* dicalcium stannide (Ca$_2$Sn) (space group Fm-3m), $\mathrm{Ca_{i}}$ migration, ion charge: 2, path: the easiest: ML-HSE06 on a learned potential's paths migration barrier 0.63 eV
* Y3Hg (space group Pm-3n), (221) surface: ML-r2SCAN electron work function 3.12 eV
* silicon diarsenide (SiAs$_2$) (space group Pnma): ML-r2SCAN high-frequency dielectric constant ε$_∞$ (r2SCAN) 10.0
* (NH$_4$)$_2$Se$_5$ (space group P2$_1$/c): ML-r²SCAN+rVV10 incompressibility 18.2 GPa